ML-r²SCAN predicts that the (100) surface of Ag5AlF8 (space group I-4) (from the bulk band edges) has an electron affinity χ of 5.6 eV. ML-HSE06 predicts that a (201) slab of LiV(SO₄)₂ (space group C2/m) (from the bulk band edges) has an electron affinity χ of 5.1 eV. ML-r²SCAN gives a (100) slab of beryllium perrhenate (space group C2/m) (from the bulk band edges) an electron affinity χ of 5.0 eV. ML-HSE06 gives a (100) slab of RbTlSe₃ (space group P2₁/c) (from the bulk band edges) an electron affinity χ of 3.3 eV.